Formula, Space group, System, Theory, Remark, Result
La3Ir2Zn4, "C2/m, No. 12", -, ML-r²SCAN, -, elastic constant C33 104 GPa
Rb3Ca3AsP3, "C2, No. 5", -, ML-r2SCAN+rVV10, -, F_vib including zero-point energy at 200 K -2.9 meV/atom
YMg2Ga2, "P4/mmm, No. 123", -, ML-r²SCAN, -, elastic constant C66 49.5 GPa
CaCo4Ni, "P-6m2, No. 187", -, ML-r²SCAN, -, T_lum (film thickness 10 nm) 23.5 %
C10H13ClOS, "P-1, No. 2", -, ML-r2SCAN+rVV10, -, speed of sound (longitudinal) 3.56 km/s
AuGa, "P4/mmm, No. 123", -, ML-r²SCAN, -, frequency of the highest phonon mode 184 cm⁻¹
Zn(0001) on O-ended PdCoO2(0001) (delafossite structure), -, -, ML-r2SCAN+rVV10, this method failed a lab check, "effective work of adhesion min(W_sep, 2γ_metal) 1.16 J/m^2"
AlFe4GeSbO16, "P-1, No. 2", -, ML-r2SCAN+U and HSE06, -, strongest IR peak position 559 cm⁻¹
CaFeCe(PO4)3, R3c, -, ML-r2SCAN+U and HSE06, -, highest polar LO phonon frequency 1213 cm⁻¹
BiGaAl2S6, "Cmm2, No. 35", -, ML-r2SCAN shifted to the HSE06 gap with spin–orbit coupling, -, RI at 589 nm 2.72
"AlGaAs (Al fraction 0.5)/In0.3125Al0.625Ga0.0625As, strained to GaAs (110)", -, -, ML-HSE06 with spin–orbit coupling, -, estimated Eg(Al0.5Ga0.5As) 1.96 eV
V2Ni9As, "P4/mmm, No. 123", -, ML-r²SCAN, -, ratio of bulk modulus to shear modulus 2.46
Sc5Cd4In, "P4/mmm, No. 123", -, ML-r²SCAN, -, interband imaginary permittivity ε″ at 0.5 eV 28.4
SrMgTe4, P4/nbm, -, ML-HSE, -, estimated E_gap with SO coupling 0.83 eV
Y2Sc2O4(OH)2Se, "Amm2, No. 38", -, ML-r²SCAN, -, V/N 13.0 Å3/atom
BaSrBeSi, "R3m, No. 160", -, ML-r2SCAN+rVV10, -, interband imaginary permittivity ε″ at 0.5 eV 26.9
BaSr(SeO4)2, "R-3, No. 148", -, ML-r²SCAN, -, band gap Eg neglecting spin-orbit coupling (r2SCAN) 4.83 eV
Ga2C4As2N2H16S7, "C2/c, No. 15", -, ML-r2SCAN+rVV10 shifted to the HSE06 gap, -, optical birefringence (λ → ∞) 0.151
MnGe3, Cmcm, -, ML-r²SCAN, -, interband imaginary permittivity ε″ at 2 eV 30.0
CrMn2Rh, "P4/mmm, No. 123", -, ML-r²SCAN, -, maximum sphere-projected spin moment 3.66 Bohr magnetons
Sr4MgAl2Cu, P1, -, ML-r2SCAN+rVV10, -, absorption cross section per unit volume of a small sphere in water from 400 to 700 nm 33.2 μm²/μm³
AgRhS2, "C2/c, No. 15", calculated at 300 K, ML-r²SCAN, -, lattice thermal diffusivity (D_lat) 2.57 mm²/s
Bi14MnAu, "P-6m2, No. 187", -, ML-r²SCAN, -, abs(P(EF)) 1.8 %
Sr3Zn4Ni2As6, "I4/mmm, No. 139", -, ML-r²SCAN, -, frequency of the highest phonon mode 250 cm⁻¹